# Values estimated by a neural network for real and hypothetical materials (not simulated directly)

ML-DFT (r2SCAN) run on melt-quenched amorphous Fe70Hf14B16 (remark: a learned potential made the glass) finished: density = 9.05 g/cm³